All values below are estimates from a machine-learned model of what the named method would give, not calculations or measurements. Some random noise has been added.

Turning to the vacancy-F pair (V_W–Fᵢ) in 2H-WSe₂, the surrogate HSE E_bind for neutral defects (energy released on pairing) amounts to 1.25 eV.
When the Sc–Mn complex (Sc_Ga–Mnᵢ) in zinc-blende gallium antimonide is treated with surrogate HSE, the pair binding energy (neutral defects, energy released on pairing) is 1.42 eV.
For yttrium(0001) bonded to molybdenum monoboride (112) (α-MoB structure) with hydrogen at a coverage of 0.90 ML in between (remark: this method has passed no lab check, and failed one on pairs that react), the relaxed work of adhesion at the surrogate r2SCAN+rVV10 level of theory is 3.0 J/m².
The short answer is that the surrogate HSE complex binding energy (neutral pair from neutral constituents, energy cost of separating the pair) for the B-Ag pair (B_Si–Ag_i) in zinc-blende Si0.5Ge0.5 (ordered alloy) is 1.23 eV.
[surrogate r²SCAN] The interfacial segregation energy (energy at the preferred interface site, taking the semiconductor interior as zero) for arsenic at a site normally held by Si at the chromium/SiGe(100) interface (remark: an idealized interface) is -0.91 eV.
The surrogate HSE number for the binding energy (positive if they attract) (between neutral defects) of a vacancy of N next to Mo on Si's site in Si2N2O (Cmc21) is about 4.1 eV.
For reference, the surrogate r²SCAN segregation energy (energy change on moving the dopant from inside the semiconductor to its most stable interface site) for selenium on a host lattice site at the boundary between SiGe(100) and a film of gold (remark: an idealized interface) is -1.8 eV.
Here the binding energy (positive if they attract) (between neutral defects) for Hf replacing Ga paired with Sb replacing P (Hf_Ga–Sb_P) in zinc blende GaP (F-43m, #216) is given by surrogate HSE as about 0.4 eV.
In this work, the segregation energy per dopant atom for antimony occupying one Ge site at the interface of tungsten (bcc) on germanium(100) (remark: an idealized interface) at the surrogate r²SCAN level is -1.37 eV.
For the Br–Na complex (Br_Ge–Na_Ge) in zinc-blende SiGe (F-43m, atomically ordered alloy), the surrogate HSE pair binding energy for neutral pair from neutral constituents (energy cost of separating the pair) is 2.96 eV.
